Machine-learning estimates, not calculations

Q: What does surrogate HSE06 give for the Sc_Zr-Si_Zr complex in HfZrO4 (Pc) (an ordered alloy) (remark: shallow levels aren't counted)?
A: The thermodynamic charge transition level (-1/-2) from the valence band is 5.15 eV.